Surrogate-model predictions for materials that may not exist

## CuLu$_2$TlS$_4$ (#63)
ML-r2SCAN+rVV10 results
bulk modulus: 66 GPa

## Ga$_5$Rh$_6$Ni (#71)
ML-r²SCAN results
bulk modulus: 214 GPa

## TiHf$_2$N (#71)
ML-r²SCAN results
bulk modulus: 158 GPa

## Hf$_3$Sc$_2$Ge$_4$ (#14)
ML-r²SCAN results
bulk modulus: 120 GPa